Approximate values: calculated results with some random noise added.

For a system consisting of Zn in place of Al or In at the interface of In0.5Al0.5As on InP(001) (1.43×10¹⁴ per cm²), the approximate DFT-r2SCAN energy of partitioning from InP into In0.5Al0.5As is -0.07 eV.
This section concerns Al_Ga or Al_In at the In0.5Ga0.5As/InP(001) interface (impurity sheet density 1.43×10¹⁴ cm⁻²), whose energy of partitioning from InP into In0.5Ga0.5As in approximate DFT-r2SCAN is about 0.20 eV.
The approximate DFT-HSE06 value of the solute partitioning energy from silicon into Si0.5Ge0.5 for Al in place of Ge or Si at the interface of Si0.5Ge0.5 on Si(110) (1.19×10¹⁴ per cm²) (remark: the alloy is an ordered stand-in) is -0.4 eV.
With approximate DFT-r2SCAN, the energy of transfer from bulk Si0.25Ge0.75 to bulk germanium for Zn in place of Ge or Si at the interface of Ge on Si0.25Ge0.75(001) (1.59×10¹⁴ per cm²) (remark: the alloy is an ordered stand-in) is -0.3 eV.
Result for Fe_Ga or Fe_In at the In0.25Ga0.75As/GaAs(001) interface (impurity sheet density 1.56×10¹⁴ cm⁻²), approximate DFT-HSE06 level, energy of partitioning from GaAs into In0.25Ga0.75As: about -0.01 eV.
Checked the approximate DFT-HSE06 solute partitioning energy from silicon into Si0.5Ge0.5 for the Si0.5Ge0.5/Si(110) heterostructure with an interfacial Ge or Si atom replaced by P (impurity sheet density 1.19×10¹⁴ cm⁻²) (remark: the alloy is an ordered stand-in) and got 0.1 eV.
This section concerns the Si0.5Ge0.5/Si(110) heterostructure with an interfacial Ge or Si atom replaced by As (impurity sheet density 1.19×10¹⁴ cm⁻²) (remark: the alloy is an ordered stand-in), whose solute partitioning energy from silicon into Si0.5Ge0.5 in approximate DFT-HSE06 is about 0.02 eV.
For Fe_Al or Fe_Ga at the AlAs/GaAs(001) interface (impurity sheet density 1.56×10¹⁴ cm⁻²), approximate DFT-r2SCAN gives the energy of partitioning from GaAs into AlAs as about 0.02 eV.
The short answer is that the approximate DFT-r2SCAN energy of partitioning from GaAs into In0.25Ga0.75As for oxygen occupying the arsenic site at the boundary between the In0.25Ga0.75As layer and the underlying GaAs(001) (impurity sheet density 1.56×10¹⁴ cm⁻²) is -0.42 eV.
Method: approximate DFT-HSE06; property: energy of partitioning from InP into In0.5Ga0.5As; structure: Cd in place of Ga or In at the interface of In0.5Ga0.5As on InP(001) (1.43×10¹⁴ per cm²); value: -0.4 eV.
For the energy of partitioning from GaAs into In0.5Ga0.5P of Cd_Ga or Cd_In at the In0.5Ga0.5P/GaAs(001) interface (impurity sheet density 1.56×10¹⁴ cm⁻²), approximate DFT-r2SCAN yields -0.01 eV.
The energy of partitioning from GaAs into Al0.5Ga0.5As that approximate DFT-HSE06 assigns to Si_Al or Si_Ga at the Al0.5Ga0.5As/GaAs(001) interface (impurity sheet density 1.56×10¹⁴ cm⁻²) is about 0.02 eV.
Next is H as an interstitial at the interface of Ge on Si(111) (1.95×10¹⁴ per cm²), where approximate DFT-HSE06 puts the impurity energy in bulk germanium relative to bulk silicon at -0.01 eV.
Approximate DFT-HSE06 puts the energy of transfer from bulk Si0.25Ge0.75 to bulk germanium for nitrogen replacing germanium or silicon at the interface between the Ge layer and the Si0.25Ge0.75(001) substrate (impurity sheet density 1.59×10¹⁴ cm⁻²) (remark: another sort of site lies lower; the alloy is an ordered stand-in) at 0.3 eV.
Property: solute partitioning energy from silicon into Si0.75Ge0.25; system: the Si0.75Ge0.25/Si(001) heterostructure with an interfacial Ge or Si atom replaced by Pb (impurity sheet density 1.69×10¹⁴ cm⁻²) (remark: the alloy is an ordered stand-in); approximate DFT-r2SCAN value: about 0.0 eV.
Density functional theory with approximate DFT-r2SCAN puts the energy of partitioning from GaAs into AlAs for phosphorus occupying the arsenic site at the boundary between the AlAs layer and the underlying GaAs(001) (impurity sheet density 1.56×10¹⁴ cm⁻²) at -0.1 eV.
The value we adopt for the approximate DFT-HSE06 impurity energy in bulk germanium relative to bulk silicon of P incorporated on Ge or Si sites at the boundary between the Ge layer and the underlying Si(110) (impurity sheet density 1.59×10¹⁴ cm⁻²) is about 0.0 eV.
Approximate DFT-HSE06 puts the energy of partitioning from InP into In0.5Al0.5As for Sb in place of As or P at the interface of In0.5Al0.5As on InP(001) (1.43×10¹⁴ per cm²) at 0.08 eV.
